formula, space group, theory, electron band mass [m_e]
Pa2O5H2, R3, ML-DFT-r2SCAN, 12.7